compound, space group, case, functional, surface energy σ [J/m2]
BiAl₂IrO₈, Cmmm, (100) facet, ML-r2SCAN, 1.16